Estimated by a model fitted to DFT

## zinc-blende GaSb, 0 state of Sn_Ga bound to a nearest-neighbour Ga vacancy
ML-predicted r2SCAN results
diffusion barrier: 1.65 eV

## HfZrO4 [Pc], single B atom replacing Hf next to one La atom in place of a host Zr atom, an ordered alloy
ML-estimated HSE06 results
binding energy associated with B_Hf(+1) + La_Zr(0) → B_Hf–La_Zr(+1): 1.71 eV

## rutile SnO2, +1 state of the interstitial Sb atom
ML-HSE06 results
diffusion barrier: 0.82 eV

## Sc2O3, F(i) [-1], bixbyite
ML-estimated r2SCAN results
migration barrier: 1.72 eV

## polar orthorhombic HfO2, substitutional Re on the Hf sublattice next to an extra, interstitial K atom
ML-predicted HSE06 results
pair binding energy for a Fermi level at the conduction band's bottom: 0.99 eV

## InP [F-43m], +1 state of interstitial Ge, zinc-blende
estimated r2SCAN results
diffusion barrier: 0.93 eV

## cubic diamond (C), nearest-neighbour configuration of an interstitial K atom and an extra Li atom between lattice sites
estimated HSE06 results
remark: shallow levels aren't counted
location of ε(+2/+1) above the valence band edge: 3.02 eV

## bixbyite In2O3 [Ia-3], Mo on In's site next to interstitial Cu
estimated HSE06 results
binding energy (positive if they attract) (Mo_In(+2) + Cu_i(+1) → Mo_In–Cu_i(+3)): -0.5 eV